Estimated by a model fitted to DFT

The nearest-neighbour pair of Lu at a site normally held by Hf and a single Al atom replacing Hf in o-HfO2 (Pca21) was studied in ML-predicted HSE06, where its energy released by the reaction Al_Hf(-1) + Lu_Hf(-1) → Al_Hf–Lu_Hf(-2) equals -0.04 eV.